Approximate values: calculated results with some random noise added.

In approximate r2SCAN with HSE06 band edges, the Schottky barrier height for holes associated with V3Ge on an AlGaN2(000-1) substrate (remark: this method failed its lab check) is 2.8 eV.
The approximate r2SCAN+rVV10 result for the unrelaxed separation energy per unit area of monolayer HfS2 on TaSe2 is about 0.11 J m-2.
The short answer is that the approximate r2SCAN with hybrid band edges CBO (insulator − the semiconductor) for the GaN–Ga0.8Sr0.2O1.4 interface (remark: a learned potential made the glass; this method failed a lab check: barrier for electrons) is 1.05 eV.
The approximate r2SCAN+rVV10 with HSE06 band edges number for the VBO (bottom layer − the top layer) of the 2D heterostructure YOI/Mo0.5W0.5Te2 (remark: this method failed a lab check: barrier for holes) is 1.9 eV.
Question: For Hf3Si2 on a Si(111) substrate, with Au segregated at the interface (remark: this method failed its lab check), what is the Schottky barrier height for electrons in approximate r2SCAN with HSE06 band edges? Answer: -0.26 eV.
Applied to Al(Si)-P(Si) in sinoite (N2OSi2), approximate HSE gives the metastable E_CBM - E(0/1-) as about 0.53 eV.
The VBO (semiconductor − the insulator) that approximate r2SCAN with hybrid band edges assigns to amorphous BeGeO3 on GaN (remark: a learned potential made the glass) is about 1.3 eV.
Approximate HSE puts the pair binding energy (neutral pair from neutral constituents, isolated defects minus complex) for F on O's site next to S on O's site in α-quartz SiO2 (P3221) (remark: the host may rearrange around F_O(0)) at 0.01 eV.
Evaluating the binding energy of the solute-vacancy pair (positive when bound) for diffusion of the Nb(Cu)-V(Cu) complex in fcc Cu with approximate r²SCAN gives about 0.03 eV.
